Machine-learning estimates, not calculations

Q: What does ML-predicted r²SCAN give for Al-vacancy-assisted migration of Al-site Cu in Al?
A: The migration barrier is 0.75 eV.

Task: estimate the ML-predicted HSE result for W diffusing interstitially in CdTe (q=+1).
Answer: migration barrier 1 eV

Q: What does ML-r²SCAN give for Hf diffusing interstitially in InP (q=0)?
A: The migration barrier is 1.38 eV.

Q: What does ML-estimated r²SCAN give for Br migration by the vacancy mechanism in Au [Fm-3m] (fcc, on Au's site, paired with a vacancy of Au)?
A: The migration barrier is 0.47 eV.

Q: What does surrogate HSE give for As diffusing interstitially in ZnO (q=-1)?
A: The migration barrier is 1.03 eV.

Task: estimate the surrogate r²SCAN result for Si diffusing interstitially in zinc-blende ZnS [F$\bar{4}$3m, #216] (q=0).
Answer: migration barrier 0.78 eV

Task: estimate the ML-estimated r²SCAN result for Sn-vacancy-assisted migration of Sn-site Y in rutile SnO$_{2}$ [P4$_{2}$/mnm, #136] (q=-5).
Answer: migration barrier 2.72 eV

Q: What does ML-predicted r²SCAN give for In diffusing interstitially in cuprite Cu$_{2}$O [Pn$\bar{3}$m, #224] (q=+3)?
A: The migration barrier is 0.59 eV.